Estimated by a model fitted to DFT

When P6/mmm BaAg5(11-21) on Pmmn Cu3Sn(001) is calculated with ML-r²SCAN+rVV10, the W_sep is 1.6 J m-2. When Fm-3m Pd(111) on P4/mcc NbTe4(111) is calculated with ML-r²SCAN+rVV10, the W_sep is 2.1 J m-2. We ran ML-r²SCAN+rVV10 on the cubic GeTe(110)/CsCl-type TlCl(100) interface and found that its W_sep is 0.2 J m-2. When an Y(0001)/TaN-terminated TaN(11−21) (ε-TaN type) stack is calculated with ML-r²SCAN+rVV10 (remark: this method has passed no lab check, and failed one on pairs that react), the W_sep is 3.3 J m-2.